Values estimated by a neural network for known or invented materials (not first-principles results).

Compound	Symmetry	Functional	C13 [GPa]
In2 S2 Te1	Pbca, #61	ML-r2SCAN+rVV10	13
Cr1 S4 U1	Pbcn, #60	ML-r2SCAN+U	61
ordered GeBi$_4$Te$_{2.8}$Se$_{4.2}$	R3, #146	ML-r2SCAN+rVV10	17
Cu1 Gd2 Rb1 Se4	Cmcm, #63	ML-r2SCAN+rVV10	27
O8 Sn2 Te3	Cmcm, #63	ML-r2SCAN meta-GGA	18
ordered La$_3$GeTe$_{1.5}$Se$_{0.5}$	C2/m, #12	ML-r2SCAN+rVV10	44
C$_{12}$H$_{24}$TiNb$_{10}$O$_8$	P$\bar{1}$, #2	ML-r2SCAN+rVV10	26
Ga1 La2 Pt4 Si3	P$\bar{4}$m2, #115	ML-r2SCAN meta-GGA	126